Learned estimates of DFT results for materials that may not exist (not simulated directly):

[ML-r²SCAN with HSE06's shift] amorphous S48Ag25Sb24Se3 (remark: a learned potential made the glass; this method failed a lab check): estimated Tauc gap = 1.43 eV
[ML-r²SCAN] a-SiO2/a-HfO2 interface with Be–Nb oxide interlayer (cation ratio 50:50) (remark: a learned potential made the glass; this method failed a lab check; the HfO2 is largely crystalline): threshold shift = -0.029 V